At the ML-r²SCAN+rVV10 level, Cr(110) in contact with PdSi(011) (MnP type) (remark: this method failed a lab check) shows an interfacial work of separation of 3.46 J/m².